Surrogate-model predictions (not calculations).

Compound, Symmetry, Case, Method, Remark, Result
orthorhombic Nd4O4S3, "Amm2, no. 38", -, ML-r2SCAN meta-GGA, -, effective mass of holes 1.08 mₑ
cubic Na3Rh4Zn4(211) surface, "I-43m, no. 217", -, ML-DFT (PBEsol), -, surface formation energy 1.13 J/m2
orthorhombic S2O6I2F2(012) surface, "P2_12_12_1, no. 19", -, ML-r²SCAN+rVV10, -, surface formation energy 0.22 J/m2
"BaSnO3/SrZr0.5Sn0.5O3 heterostructure, strained to SrTiO3 (001)", -, -, an ML model of a dielectric-dependent hybrid+SOC, this method failed a lab check, valence band offset (BaSnO3 relative to SrZr0.5Sn0.5O3) 0.02 eV
F-43m AlSb(110)/P6_3/mmc MoSe2(0001) heterostructure, -, -, ML-r²SCAN+rVV10 with HSE06 band edges, -, valence band offset (AlSb relative to MoSe2) 0.26 eV
CaSe, P63/mmc, (0001) surface, ML-r2SCAN meta-GGA, -, surface formation energy 0.66 J/m2
LiCrW2O8, C2/c, -, ML-r²SCAN+U and HSE06, -, low-frequency dielectric constant 15.5
Na2BeGeTe2Se2, C2, "(001) surface, from the bulk band edges", ML-HSE06 hybrid DFT, -, VBM depth below vacuum 5.05 eV
In(001)–single-layer InSe interface, -, -, ML-r²SCAN+rVV10, -, rigid work of separation 0.32 J/m2
trigonal KNb12N8Se8, "P3m1, no. 156", -, ML-r2SCAN meta-GGA, -, K0 65 GPa
Sb3Zr on amorphous HfO2 with 4.5 O/nm² between them, -, -, ML-r2SCAN meta-GGA, a learned potential made the glass, unrelaxed work of adhesion 2.91 J/m2
rhombohedral MgCr3(TaO4)6, "R3, no. 146", -, ML-r²SCAN+U, -, effective mass of holes 12.0 mₑ